Rough figures, taken from calculations and perturbed at random

{"compound": "beta-Ga2O3", "space_group": "C2/m", "system": "Zn on Ga's site next to Zn on Ga's site", "method": "approximate HSE06", "trap level Et − Ev (-2/-1) [eV]": 1.81}
{"compound": "orthorhombic HfO2", "space_group": "Pca2_1", "system": "F incorporated on the O sublattice paired with Mg incorporated on the Hf sublattice", "method": "approximate HSE06", "pairing energy for F_O• + Mg_Hf′′ → (F_O–Mg_Hf)′ (> 0 is attractive) [eV]": 0.51}